Surrogate-model predictions

We ran ML-r²SCAN+rVV10 on the Fm-3m ThSe(100)/Pm-3m NiAl(110) interface and found that its work of separation is 2.1 J m-2.